Calculated results with some random noise added

Crystal, Case, Functional, Activation energy for migration (in all three dimensions) [eV]
MgO, "Co interstitial in the 0 charge state, rock-salt, unpaired electrons: 1", approximate HSE06, 0.21